Estimates, from a fitted model

ML-estimated bulk modulus K [GPa]
SrCe0.9Gd0.1O2.925: 110
C₆Mg₂₃ (Fm3̄m, cubic): 59
ZnH₆C₃Ni₃: 80
HfC₀.₂₈₀₄N₀.₆₈₆₆: 270
AlIO₇W: 44
BrC₄N₂ORb₅: 19
Na₅RhS₄: 32
Hf₀.₃Nb₀.₇B₂: 280